Approximate values from a learned model for possibly hypothetical materials:

compound & symmetry & functional & static dielectric constant ε$_{0}$ \\
\hline
MgSiO$_{2}$(CO$_{3}$) & Pc & ML-DFT (r2SCAN) & 5.2 \\